Within ML-r2SCAN meta-GGA, the (105) surface of tetragonal LaCo2Al9 [I41/amd] is found to have a NH3 adsorption energy (r2SCAN) of -1.07 eV.
The (110) surface of SrPd2Ga5 [Immm] was studied in ML-r2SCAN meta-GGA, where its fluorine adsorption energy calculated with the r²SCAN functional equals -1.86 eV.
The (100) surface of monoclinic Pt3Pd2Mg4 [C2/m] was studied in an ML model of the study of adsorption in HSE06+D4 (starting from r2SCAN's structures), where its H2O adsorption energy (HSE06+D4) equals -0.81 eV.
The (11-20) surface of trigonal Pd6ZnAl5 [P-3m1] was studied in ML-RPBE, where its RPBE adsorption energy of OOH equals 3.05 eV.
Within ML-r2SCAN meta-GGA, the (010) surface of orthorhombic TiV2Al4 [Cmmm] is found to have a sulfur adsorption energy calculated with the r²SCAN functional of -2.33 eV.
The (110) surface of orthorhombic Na4SnPtAs4 [Pnnm] was studied in an ML model of the study of adsorption in HSE06 (starting from r2SCAN's structures), where its HSE06 adsorption energy of OH equals -0.18 eV.
Within ML-RPBE, the (10-10) surface of hexagonal Ti3Se4 [P63/m] is found to have an energy of hydrogen adsorption with the revised Perdew–Burke–Ernzerhof (RPBE) functional of -1.14 eV.
Within ML-RPBE, the (116) surface of tetragonal Sc2Nb2VIn [P4/mmm] is found to have an energy of nitrogen adsorption with the revised Perdew–Burke–Ernzerhof (RPBE) functional of -2.64 eV.
Within an ML model of the study of adsorption in HSE06 (starting from r2SCAN's structures), the (10-1) surface of CuGe2O5 [P21/m] is found to have a HSE06 adsorption energy of NH3 of -1.10 eV.
Within an ML model of the study of adsorption in HSE06 (starting from r2SCAN's structures), the (010) surface of orthorhombic NiIO4 [Cmmm] is found to have a HSE06 adsorption energy of OH of 1.75 eV.
The (11-20) surface of rhombohedral Fe4Al3 [R-3m] was studied in ML-r2SCAN meta-GGA, where its oxygen adsorption energy calculated with the r²SCAN functional equals -1.21 eV.
The (112) surface of SmCu2Ge2 [P4/nmm] was studied in ML-RPBE, where its energy of nitrogen adsorption with the revised Perdew–Burke–Ernzerhof (RPBE) functional equals 0.36 eV.
The (011) surface of orthorhombic MnB [Pnma] was studied in ML-RPBE, where its energy of sulfur adsorption with the revised Perdew–Burke–Ernzerhof (RPBE) functional equals -1.66 eV.
The (101) surface of tetragonal SmCoSi3 [I4mm] was studied in an ML model of the study of adsorption in HSE06 (starting from r2SCAN's structures), where its O adsorption energy (HSE06) equals -1.34 eV.
The (001) surface of orthorhombic ScNi2Cd [Pmma] was studied in an ML model of the study of adsorption in HSE06 (starting from r2SCAN's structures), where its HSE06 adsorption energy of OH equals -0.51 eV.
The (010) surface of triclinic B2Se2S [P-1] was studied in an ML model of the study of adsorption in HSE06 (starting from r2SCAN+rVV10's structures), where its H adsorption energy (HSE06) equals 1.16 eV.
The (121) surface of tetragonal MgTi4BMo3S5N5 [I4/m] was studied in ML-RPBE, where its RPBE adsorption energy of CH3 equals 0.43 eV.
The (101) surface of orthorhombic RhC4 [Pnnm] was studied in ML-BEEF-vdW, on RPBE's structures, where its E_ads of COOH (BEEF-vdW) equals -0.67 eV.
Within an ML model of the study of adsorption in HSE06+D4 (starting from r2SCAN+rVV10's structures), the (100) surface of cubic Zn3CdTe4 [P-43m] is found to have a CO adsorption energy (HSE06+D4) of -0.22 eV.
Within an ML model of the study of adsorption in HSE06+D4 (starting from r2SCAN's structures), the (10-14) surface of rhombohedral Nb5W3 [R-3m] is found to have a HSE06+D4 adsorption energy of hydrogen of -1.15 eV.
Within ML-r2SCAN meta-GGA, the (001) surface of VW4Ge4 [Fmmm] is found to have an oxygen adsorption energy calculated with the r²SCAN functional of -0.77 eV.
The (100) surface of tetragonal PrPaO4 [I41/amd] was studied in an ML model of the study of adsorption in HSE06 (starting from r2SCAN's structures), where its HSE06 adsorption energy of OH equals 2.06 eV.
Within ML-RPBE, the (112) surface of orthorhombic Ti3GeN [Cmcm] is found to have an energy of chlorine adsorption with the revised Perdew–Burke–Ernzerhof (RPBE) functional of -2.55 eV.
Within ML-BEEF-vdW, on RPBE's structures, the (10-11) surface of trigonal TiTa2N3 [P-3m1] is found to have an E_ads of OH (BEEF-vdW) of -1.77 eV.